All values below are estimates from a machine-learned model of what the named method would give, not calculations or measurements. Some random noise has been added.

The bulk-to-interface segregation energy that ML-predicted r2SCAN assigns to Zn at a site normally held by Si at the junction of Pt (fcc) and Si(001) (remark: an idealized interface) is about -1.60 eV.
Result for the nearest-neighbour configuration of a single Cd atom replacing Si and the Ge monovacancy in SiGe (remark: all defects neutral), ML-predicted HSE06 level, pairwise binding energy: 1.8 eV.
Turning to the nearest-neighbour pair of Sb substituting for O and an interstitial Mn atom in ZnO (remark: all defects neutral), the ML-predicted HSE06 defect-defect binding energy amounts to 2.3 eV.
At the ML-predicted HSE06 level, the binding energy (cost of moving the two defects far apart, all species neutral) for the C_i defect and a single Mn interstitial in adjacent positions in the Si lattice is about 1.49 eV.
[ML-predicted r2SCAN+rVV10] The interfacial work of separation (both surfaces relaxed, impurity retained by the one that binds it more strongly) for Pd2Si(10-11) (Fe2P structure) covered first with C at 3.5 atoms per nm² and then with CuZn(110) (remark: this method has passed no lab check, and failed one on pairs that react) is 2.4 J/m².
With ML-predicted HSE06, the pair binding energy for an interstitial Zn atom taken up by a vacant Si site in hafnon, HfSiO4 (remark: all defects neutral) is 9.4 eV.
